Pm-3n Mo3Si(100) on Fm-3m HfO2(111) was studied in ML-r2SCAN+rVV10 with HSE06 band edges (remark: this method failed a lab check), where its n-type Schottky barrier height equals 1.64 eV.